Calculated results with some random noise added

- alpha-quartz SiO2 (P3221), substitutional Ge on the Si site immediately neighbouring a single H interstitial: approximate HSE06 binding energy of the -1 complex 0.8 eV
- beta-Si3N4, single Ge atom replacing Si adjacent to a vacancy left by a missing N atom: approximate HSE06 binding energy (positive if they attract) (Ge_Si(0) + v_N(-2) → Ge_Si–v_N(-2)) 1.37 eV
- SiGe, ordered as zinc blende (the real alloy is random), vacancy of Si next to interstitial F: approximate HSE06 (remark: v_Si–F_i(+1) can rearrange into a lower defect; F_i(+1) can rearrange into a lower defect; F_i can rearrange into a lower defect) binding energy (positive if they attract) (v_Si(0) + F_i(+1) → v_Si–F_i(+1)) 1.88 eV
- alpha-Al2O3, Ga_Al-V_Al pair: approximate HSE06 (remark: Ga_Al–v_Al(+3) can rearrange into a lower defect; Ga_Al–v_Al can rearrange into a lower defect; v_Al(+2) can rearrange into a lower defect; the host may rearrange around v_Al(+2); v_Al can rearrange into a lower defect) binding energy of the +3 complex -0.23 eV
- rhombohedral LaAlO3, nearest-neighbor pair of a vacant oxygen site and substitutional magnesium on the aluminum sublattice: approximate HSE06 defect-pair binding energy for Mg_Al(-1) + v_O(+1) → Mg_Al–v_O(0) 0.17 eV
- hexagonal La2O3, complex of an Y atom occupying a La site and the La vacancy: approximate HSE06 binding energy of the pair in charge state -3 0.13 eV
- wurtzite AlN, Li-on-Al substitution as a nearest neighbour of Ca at a site normally held by Al: approximate HSE06 binding energy (positive if they attract) (between neutral defects) 1.5 eV
- monoclinic ZrO2 (P21/c), Al on the Zr site next to Si substituting for Zr: approximate HSE06 (remark: some electrons of Si_Zr(-2) may be the host's own) binding energy (positive if they attract) (Fermi level at the conduction band's bottom) 0.33 eV